1. AgMg2BiSe4 (Pmn2_1, No. 31): ML-r2SCAN r2SCAN electronic dielectric constant 6.38
2. TiW2O8 (C2/c): ML-r2SCAN modulus of rigidity 51 GPa
3. glassy SnInHfLaOx (Sn:In:Hf:La = 58:20:14:8): ML-r²SCAN+rVV10 (remark: a learned potential made the glass) formation energy per atom -2.20 eV atom⁻¹
4. Ba2SnO4 (I4/mmm, No. 139): ML-r²SCANh (remark: without LO-TO splitting) top zone-centre optical mode 604 cm-1
5. Cd3Te2O (Cc), O on Cd's site, in the growth that favours it most: ML-r²SCAN+rVV10 with HSE06 band edges (remark: further charges may be stable) midgap formation energy 2.61 eV
6. Ni2In/CdTe(110) interface: ML-r²SCAN with HSE06 band edges (remark: this method failed a lab check) ΦBn 0.19 eV
7. amorphous Y86Hf14: ML-r2SCAN (remark: a learned potential made the glass) formation energy per atom 0.16 eV atom⁻¹
8. Ag2ZnGeS4 (I-4, No. 82): ML-r2SCAN average linear thermal expansion coefficient at 300 K 7.4 ppm/°C
9. UHf4N5 (I4/m, No. 87), neutral N-site vacancy, at the N-rich extreme: ML-r2SCAN formation enthalpy 3.84 eV
10. crystalline Mo3Ru on a-ZrO2, with 4.5 O/nm² at the interface: ML-r2SCAN (remark: a learned potential made the glass) unrelaxed interfacial separation energy per unit area 3.06 J/m^2
11. Ca3Ni4Sn4N3 (I4/mmm, No. 139), neutral N-site vacancy, at the N-rich extreme: ML-r2SCAN formation enthalpy 1.08 eV
12. Ti2GeSi (P21/m): ML-r2SCAN modulus of rigidity 91 GPa
13. NbS2ICl (P-1, No. 2): ML-r²SCAN and r²SCAN+rVV10 optical dielectric constant 5.60
14. amorphous Si56Sr30Ti10La4 oxide: ML-HSE06 (remark: a learned potential made the glass) estimated gap with tail states 4.74 eV
15. Ac6Al9Ga2Si4 (Pmm2, No. 25): ML-r2SCAN estimated VBM–CBM gap 0.00 eV
16. Zn4SeTe3 (P-43m), Zn migration by the vacancy mechanism, charge: 2, path: the easiest: ML-r²SCAN on a learned potential's paths migration energy 1.17 eV
17. LaS(100) (Fm-3m)/HfO2(101) (P4_2/nmc) stack, lattice match 4: ML-r²SCAN+rVV10 (remark: this method failed a lab check) W_sep 0.99 J/m^2
18. Sr4Si3PPd4 (P6_3mc, No. 186): ML-r2SCAN modulus of rigidity 30.3 GPa
19. Ni3Sn4(001) (C2/m)/ZrCoBi(110) (F-43m) stack: ML-r²SCAN+rVV10 (remark: this method failed a lab check) W_sep 2.17 J/m^2
20. glassy indium gallium zinc oxide (In0.6Ga0.29Zn0.11O1.445): ML-r²SCAN+rVV10 (remark: a learned potential made the glass) formation energy per atom -1.82 eV atom⁻¹
21. BaZrO3/KTaO3 heterojunction grown on KTaO3(001): an ML model of a dielectric-dependent hybrid + spin-orbit coupling (remark: this method failed a lab check) CBM of KTaO3 relative to BaZrO3 -1.36 eV
22. Mo2OS3 (P3m1), O on Mo's site: ML-HSE06 (remark: further charges may be stable) donor level (+/0) above Ev 0.14 eV
23. glassy Al–B–C–H (16 at.% Al, 17 at.% B, 63 at.% C and 4 at.% H, 2.002 g/cm3): ML-r²SCAN+rVV10 (remark: a learned potential made the glass) Young modulus 170 GPa
24. CuNbSi2 (R3c, No. 161), (01-15) surface: ML-r2SCAN electron work function 4.51 eV
25. BaTi0.5Hf0.5O3/SrZrO3 heterojunction grown on Ba0.5Sr0.5Zr0.75Sn0.25O3(001): an ML model of a dielectric-dependent hybrid + spin-orbit coupling (remark: this method failed a lab check) CBM of SrZrO3 relative to BaHf0.5Ti0.5O3 1.28 eV
26. MnZrSe4 (P2/m): ML-r2SCAN bare plasma frequency ωpl 1.43 eV
27. LaSi12 (Fm-3m), (111) surface: ML-PBEsol electron work function 4.35 eV
28. BaHg4F12 (Im-3m), (110) surface: ML-r2SCAN surface energy per unit area 0.25 J/m^2
29. CaAg/AlGaN2(0001) interface: ML-r²SCAN with HSE06 band edges (remark: this method failed a lab check) ΦBn 1.45 eV
30. Al6PbSb2 (P-62m, No. 189): ML-r²SCAN+rVV10 estimated VBM–CBM gap 0.00 eV
31. Mg2Hg3Se5 (I-4m2, No. 119): ML-r2SCAN electron effective mass m* 0.079 m_0
32. Pnma Co2Si(100) on P42/ncm AuBr(001): ML-r²SCAN+rVV10 (remark: this method failed a lab check) W_sep 1.27 J/m^2